ML-r²SCAN+rVV10 with HSE06 band edges gives P63/mmc Ti(0001)/Pm-3m CsCl(110) (remark: this method failed a lab check) a φBn of 1.1 eV.
ML-r²SCAN+rVV10 with HSE06 band edges predicts that Pnma PdSi(101)/R-3m YOF(0001) (remark: this method failed a lab check) has a φBn of 3.4 eV.
ML-r²SCAN+rVV10 with HSE06 band edges gives Fm-3m Cu(110)/R-3m RbLaS2(0001) (remark: this method failed a lab check) a φBn of 3.0 eV.
ML-r²SCAN+rVV10 with HSE06 band edges predicts that Im-3m Fe(100)/P4/nmm BaHCl(001) (remark: this method failed a lab check) has a φBn of 1.3 eV.
ML-r²SCAN+rVV10 with HSE06 band edges gives Pm-3m PdCu3(110)/Fm-3m Mg2Ge(111) (remark: this method failed a lab check) a φBn of 0.1 eV.
ML-r²SCAN+rVV10 with HSE06 band edges gives R-3m LiPb(11-20)/F-43m InAs(110) (remark: this method failed a lab check) a φBn of -0.4 eV.
ML-r²SCAN+rVV10 with HSE06 band edges predicts that Fm-3m Au(111)/R-3m RbLaS2(10-14) (remark: this method failed a lab check) has a φBn of 1.5 eV.
ML-r²SCAN+rVV10 with HSE06 band edges predicts that I-4 Ni3P(110)/I41/amd ThCl4(001) (remark: this method failed a lab check) has a φBn of 1.5 eV.
ML-r²SCAN+rVV10 with HSE06 band edges gives P-6m2 WN(0001) on P63mc AlN(0001)A (remark: this method failed a lab check) a φBn of 2.7 eV.
ML-r²SCAN+rVV10 with HSE06 band edges gives Cmcm NbB(010)/P21 HfZrO4(102) [ferroelectric hafnia (210)] (remark: this method failed a lab check) a φBn of 1.4 eV.
ML-r²SCAN+rVV10 with HSE06 band edges predicts that Pm-3m TiRu(100)/Fm-3m K2PtCl6(100) (remark: this method failed a lab check) has a φBn of 0.6 eV.
ML-r²SCAN+rVV10 with HSE06 band edges gives Cmc21 MoP2(010)/Fm-3m Rb2Te(111) (remark: this method failed a lab check) a φBn of 2.0 eV.
ML-r²SCAN+rVV10 with HSE06 band edges predicts that I41/amd Sn(110)/R-3 Zn2SiO4(11-20) (remark: this method failed a lab check) has a φBn of 1.6 eV.
ML-r²SCAN+rVV10 with HSE06 band edges gives R32 Ni3Se2(10-11) on F-43m CdSe(110) (remark: this method failed a lab check) a φBn of 0.1 eV.
ML-r²SCAN+rVV10 with HSE06 band edges predicts that I4/mmm TiGa3(112)/R-3m Bi4Te3(01-15) (remark: this method failed a lab check) has a φBn of 0.0 eV.
ML-r²SCAN+rVV10 with HSE06 band edges predicts that Pm-3m LuMg(110) on Pnma SrZrO3(001) (remark: this method failed a lab check) has a φBn of 0.5 eV.
ML-r²SCAN+rVV10 with HSE06 band edges gives R-3m PdCoO2(0001)/Pmn21 AgCu2PS4(010) (remark: this method failed a lab check) a φBn of 1.7 eV.
ML-r²SCAN+rVV10 with HSE06 band edges predicts that Fm-3m Ni(110)/P63/mmc Na3As(0001) (remark: this method failed a lab check) has a φBn of -0.4 eV.
ML-r²SCAN+rVV10 with HSE06 band edges gives Pmmn RuB2(001)/P63/m Ba4Ta2O9(0001) (remark: this method failed a lab check) a φBn of 2.4 eV.
ML-r²SCAN+rVV10 with HSE06 band edges predicts that P63/mmc Ti3SiC2(0001)/P-3m1 MgBr2(0001) (remark: this method failed a lab check) has a φBn of 0.8 eV.
ML-r²SCAN+rVV10 with HSE06 band edges predicts that P63/mmc Ti2GaC(0001)/Cmcm Ta3N5(001) (remark: this method failed a lab check) has a φBn of 0.0 eV.
ML-r²SCAN+rVV10 with HSE06 band edges predicts that C2/m TaAs2(10-1)/Cmcm TlI(001) (remark: this method failed a lab check) has a φBn of 1.3 eV.
ML-r²SCAN+rVV10 with HSE06 band edges gives Fm-3m Ni(100) on I4/mmm Sr2ZnN2(001) (remark: this method failed a lab check) a φBn of 1.0 eV.
ML-r²SCAN+rVV10 with HSE06 band edges predicts that Fm-3m Al(111) on P4/nmm SmSF(001) (remark: this method failed a lab check; 4f levels left out) has a φBn of -0.2 eV.